Estimated by a model fitted to DFT

monoclinic HfO2, one C atom in place of a host O atom in the first coordination shell of interstitial Na
functional: estimated HSE06
binding energy (positive if they attract) (C_O(+1) + Na_i(+1) → C_O–Na_i(+2)): 0 eV